ML estimates for real and hypothetical materials:

## Al0.38B0.28Hf0.2Zr0.14O1.67 glass
ML-r²SCAN+rVV10 results
remark: a learned potential made the glass
formation energy: -3.22 eV/atom